Estimates, from a fitted model

ML-estimated enthalpy of formation [eV/atom]
CsPbBr1.62Cl1.38 | -1.5
Hg3Na | -0.25
YRb2 | 0.14
Zn2Ta2CeFe2 | -0.19
Nb2S3 | -1.3
SrLiBiSb2 | -0.65
NbAl0.24Cu1.76 | -0.08
Cu5O3 | -0.63
Ag2BeBr10Ru2 | -0.59
BiAs | -0.04
TiSO4 | -2.2
EuAsRuO5 | -2.1
Ba10DyAl2P2N13 | -1.1
CNi2 | 0.07
TiO3 | -2.5
Cu2ZnI6 | -0.47
Bi2ZrSm | -0.8
Ni2Sr | -0.09
Cu3Te4P | -0.09
W2MoO7 | -2.1
CsInH4 [I-4c2] | -0.13
Yb2Pb2O7 | -2.3
CdZr | -0.18
OBi2 | -0.56